Surrogate-model predictions

## GaN in P63mc, mobile interstitial Si [0], wurtzite
ML-predicted r2SCAN results
hopping barrier for long-range diffusion: 1.2 eV

## Si, Si-site Ti with an adjacent Si vacancy in charge state +2, diamond-cubic
ML-predicted HSE06 results
long-range migration barrier: 1.81 eV

## fluorite-type CoSi2, Nb on Si moving with a neighbouring V_Si
ML-predicted r2SCAN results
migration barrier: 2.15 eV

## hafnon, HfSiO4, Ag in interstitial configuration, q = +2
ML-predicted HSE06 results
migration enthalpy: 0.32 eV

## GaP in F-43m, -2 state of O on interstitial sites, zinc-blende
ML-predicted HSE06 results
hopping barrier for long-range diffusion: 1.82 eV

## SiC, Cr_C bound to a nearest-neighbour C vacancy carrying total charge +2, 3C
surrogate r2SCAN results
hopping barrier for long-range diffusion: 6.23 eV

## Sc2O3 in Ia-3, Cu_int [+2], bixbyite
ML-HSE06 results
energy barrier for diffusion (excluding formation): 1.17 eV

## ZnTe, Ti atom at an interstitial site, q = +4, zinc-blende
surrogate r2SCAN results
long-range migration barrier: 1.54 eV

## cuprite Cu2O, mobile interstitial Cr in the +2 charge state
surrogate r2SCAN results
migration barrier: 0.7 eV

## Ge, diffusing Cd interstitials, q = 0, diamond-cubic
ML-r2SCAN results
migration enthalpy: 0.9 eV

## rock-salt MgO, interstitial N [-3]
estimated r2SCAN results
migration barrier: 2.05 eV

## C, vacancy-assisted Ag on C sites (with V_C) in the -1 charge state, diamond-cubic
ML-r2SCAN results
migration enthalpy: 9.48 eV

## orthorhombic Si2N2O, F_int [+1]
ML-r2SCAN results
long-range migration barrier: 1.35 eV

## ZnS in F-43m, interstitial Br diffusion, zinc-blende, charge +1
surrogate r2SCAN results
activation energy for migration: 0.65 eV

## Y2O3 in Ia-3, +1 state of P_O bound to a nearest-neighbour O vacancy, bixbyite
estimated r2SCAN results
migration barrier: 2.01 eV

## CaF2, Br_i with charge -1, fluorite-type
ML-r2SCAN results
diffusion barrier: 0.88 eV

## rutile TiO2, Ni interstitial with charge 0
ML-predicted r2SCAN results
diffusion barrier: 0.56 eV

## ZnO, interstitial He atoms carrying total charge +2, wurtzite
ML-estimated r2SCAN results
activation energy for migration: 1.18 eV

## GeO2 in P3121, interstitial molybdenum diffusion, α-quartz, charge 0
ML-r2SCAN results
hopping barrier for long-range diffusion: 1.43 eV

## litharge-type SnO, interstitial Ge atom with charge +2
estimated HSE06 results
migration barrier: 1.01 eV

## AlN in P63mc, C on the Al site paired with a Al vacancy carrying total charge -2, wurtzite
ML-predicted r2SCAN results
migration enthalpy: 3.24 eV

## TaN in P-6m2, vacancy-assisted Lu on N sites (with V_N), WC-type
surrogate r2SCAN results
migration barrier: 5.19 eV

## ZrO2 in P42/nmc, -6 state of Mg_Zr–V_Zr pair, tetragonal
estimated r2SCAN results
migration barrier: 2.57 eV

## ZrSiO4, In on interstitial sites carrying total charge +3, zircon-type
ML-estimated HSE06 results
migration barrier: 0.4 eV

## Al2O3 in C2/m, Nb migration by the interstitial mechanism, θ-phase, charge 0
ML-estimated r2SCAN results
migration barrier: 0.47 eV

## GaSb in F-43m, vanadium migration by the interstitial mechanism, zinc-blende, charge +2
surrogate r²SCAN results
migration barrier: 1.17 eV

## In2O3, Br on the O site paired with a O vacancy with charge +3, bixbyite
estimated HSE06 results
kinetic barrier to long-range diffusion: 2.27 eV

## bcc Ta, substitutional In on the Ta sublattice diffusing with a Ta vacancy
ML-r2SCAN results
rate-limiting migration barrier: 0.95 eV

## MoS2, Ga interstitial, q = -1, bulk 2H
ML-predicted HSE06 results
migration barrier: 1.16 eV

## TiSi2 in Fddd, vacancy-mediated Au diffusion, C54, on Si's site, paired with a vacancy of Si
estimated r2SCAN results
hopping barrier for long-range diffusion: 1.32 eV

## YF3 in Pnma, Co migration by the interstitial mechanism, orthorhombic, charge 0
ML-estimated HSE06 results
long-range migration barrier: 0.55 eV

## InGaAs2 in P-4m2, interstitial Mn atom carrying total charge +3, ordered zinc-blende
ML-predicted HSE06 results
activation energy for migration: 0.88 eV